Estimates for ideal, clean interfaces

| Crystal | Theory | Remark | Result |
|---|---|---|---|
| tetragonal TaP(103) on orthorhombic NiSi(011) | ML-r2SCAN+rVV10 | - | separation work 2.3 J/m^2 |
| hexagonal Zr(10-11) on tetragonal Ba2PbO4(112) | ML-r2SCAN+rVV10 | this method failed a lab check: work of separation | separation work 4 J/m^2 |
| cubic La(100) on hexagonal Mg(0001) | ML-r2SCAN+rVV10 | - | separation work 1.4 J/m^2 |
| hexagonal NbSi2(0001) on α-B6O(0001) | ML-r2SCAN+rVV10 | this method failed a lab check: work of separation | separation work 3.3 J/m^2 |
| tetragonal Ta3B2(110) on orthorhombic SrZnO2(001) | ML-r2SCAN+rVV10 | this method failed a lab check: work of separation | separation work 2.8 J/m^2 |
| half-Heusler ZrCoBi(110) on rhombohedral RbNdS2(10-14) | ML-r2SCAN+rVV10 | - | separation work 0.9 J/m^2 |
| I4/mmm TaNi2(110) on P4/mmm MnPt(110) | ML-r2SCAN+rVV10 | - | separation work 4.2 J/m^2 |
| orthorhombic FeAl3Si2(001) on tetragonal FeGa3(101) | ML-r2SCAN+rVV10 | this method failed a lab check: work of separation | separation work 2.8 J/m^2 |
| Pb(001)/S-ended Ti2SC(0001) (211 MAX type) stack | ML-r2SCAN+rVV10 | this method has passed no lab check, and failed one on pairs that react | ideal work of separation (W_sep) 1 J/m^2 |
| fluorite-type PtIn2(110) on D022 NbGa3(001) | ML-r2SCAN+rVV10 | - | separation work 2.2 J/m^2 |
| orthorhombic NbB(001) on hexagonal AlB2(10-11) | ML-r2SCAN+rVV10 | - | separation work 3.4 J/m^2 |
| L21 Co2FeAl(111) on rhombohedral Th3N4(0001) | ML-r2SCAN+rVV10 | this method failed a lab check: work of separation | separation work 3.2 J/m^2 |